Estimates, from a fitted model

Columns: ML-estimated band gap [eV]; ML-estimated melting temperature [K]; ML-estimated static relative permittivity; ML-estimated hardness [GPa]; ML-estimated shear modulus [gigapascals]
Ni₀.₁Li₀.₉YO₂ (Pna2₁) | 3.92 1946 15 7.6 63
Al₀.₆Ga₀.₄Sb₀.₄₄₄As₀.₅₅₆ (F4̄3m) | 1.45 1251 13 5.0 37.5
Ba0.08Ca0.92La2S4 | 2.74 1919 20 2.9 33.2
Sc2S3O9 | 5.20 839 6.9 3.1 12.8
CrFe(GaO3)2 | 2.11 1758 15 12 87
SmV0.2P0.8O4 (I41/amd) | 3.92 1884 10 7.2 55
V₂W₂O₉ | 1.67 1800 21 9 70
CrP₀.₉₉As₀.₀₁S₄ | 1.38 1078 9 3.1 20.4